Estimates from a network trained on simulations for materials that may not exist (not simulated directly)

When W3Zn4Cu5O18 [C2/c] is calculated with ML-r2SCAN meta-GGA, the estimated band gap E_g is 1.08 eV.